amorphous (B$_{2}$O$_{3}$)$_{0.575}$(HfO$_{2}$)$_{0.331}$(SiO$_{2}$)$_{0.094}$ by ML-r2SCAN+rVV10 (remark: a learned potential made the glass) => Young's modulus E 52.7 GPa
Be$_{5}$CdSe$_{2}$S$_{5}$ (I$\bar{4}$m2, tetragonal), at 300 K by ML-r2SCAN => lattice thermal conductivity without isotope scattering 14.1 W/m-K
cubic PdCu$_{3}$(110) contact on orthorhombic Na$_{3}$AgO$_{2}$(001) by ML-r2SCAN+rVV10 with HSE06 band edges (remark: this method failed a lab check) => barrier height Φ$_{Bn}$ 0.94 eV
amorphous (Ta$_{2}$O$_{5}$)$_{0.408}$(MgO)$_{0.366}$(TiO$_{2}$)$_{0.225}$ by ML-r2SCAN+rVV10 (remark: a learned potential made the glass) => density ρ 6.55 g/cm³